Approximate values from a learned model for known or invented materials.

| Crystal | Space group | System | Theory | Remark | Result |
|---|---|---|---|---|---|
| melt-quenched amorphous 56.4GeO2-37.2HfO2-6.4Ta2O5 (mol%) | - | - | ML-DFT-r2SCAN | a learned potential made the glass | static dielectric constant 11.1 |
| AlTiTaN4 | I4/mmm | Al and Ti on each other's sites, charge: 0 | ML-DFT-r2SCAN | - | energy to exchange two nearby atoms -0.26 eV |
| I4/mcm CuAl2(211) deposited on R-3m SrNiF6(10-10) | - | - | ML-r²SCAN+rVV10 | this method failed a lab check | work of separation 4.33 J/m² |
| Ba6SrZr(BO3)6 | R-3 | (11-20) surface | ML-DFT-r2SCAN | - | surface energy 0.76 J/m2 |
| InTm4Zr3(11-20) surface | R-3m | - | ML-RPBE | - | adsorption energy of N by RPBE -2.82 eV |
| Pm-3m LaPd3(111) deposited on Im-3m W(100), lattice match 4 | - | - | ML-r²SCAN+rVV10 | this method failed a lab check | work of separation 3.59 J/m² |
| Ba12Hf2Mn2Co7O33 | C2 | - | ML-r²SCAN+U | - | mean electron effective mass 24.3 m_e |
| SrScAgAu | P4mm | - | ML-DFT-r2SCAN | - | plasma frequency 4.54 eV |
| In0.875Al0.125Sb/Zn0.375Cd0.625Te on In0.75Ga0.25Sb(001) | - | - | ML-HSE06 with spin–orbit coupling | this method failed a lab check | hole barrier from the first layer into the second 0.60 eV |
| C5Hf4Zr(10-17) surface | R-3m | - | ML-DFT-r2SCAN | - | surface energy 2.20 J/m2 |
| Gd6O12Te(21-31) surface | R-3 | - | ML-DFT-r2SCAN | - | ionization energy 5.70 eV |
| NaO5RuSr2 | Immm | - | ML-DFT-HSE06 | - | predicted band gap 2.52 eV |
| Hf2N11Na2Ta6 | P-3m1 | - | ML-DFT-r2SCAN | - | bulk modulus 189 GPa |
| BiK15S12Sb2(10-1) surface | Cc | - | ML-r²SCAN+rVV10 | - | ionization energy 3.24 eV |
| NaO8PtS2 | C2/m | - | ML-DFT-r2SCAN | - | static dielectric constant 6.8 |
| P2S3SnY6 | C2/m | - | ML-DFT-r2SCAN | - | shear modulus 54 GPa |
| R-3m Bi2Se3(0001)/P6_3/mmc MoS2(0001) | - | - | ML-r²SCAN+rVV10 with HSE06 band edges | - | valence offset (film less substrate) -0.15 eV |
| Ba2Os(011) surface | Pnma | - | ML-DFT-r2SCAN | - | work function 2.12 eV |
| Co2OsRu | Pmn2_1 | - | ML-DFT-r2SCAN | - | bulk modulus 271 GPa |
| Gd3Ag2Al3 | C2 | - | ML-DFT-r2SCAN | - | phonon-limited resistivity at 300 K 85 μΩ cm |
| 1L MoTe2 supported on Cu3Au(111) | - | - | ML-r²SCAN+rVV10 | - | unrelaxed work of separation 0.89 J/m² |
| S2Sc(20-1) surface | C2/m | from the bulk band edges | ML-DFT-HSE06 | - | ionization energy 6.35 eV |
| zinc gallium selenide (ZnGa2Se4) | I-4 | substitutional arsenic on the selenium site, in the growth that favours it most | ML-r²SCAN with HSE06 band edges | further charges may be stable | formation energy with Fermi level in mid gap 0.91 eV |
| Ca5NbSSe5 | P-62m | - | ML-r²SCAN+rVV10 | - | bulk modulus 61 GPa |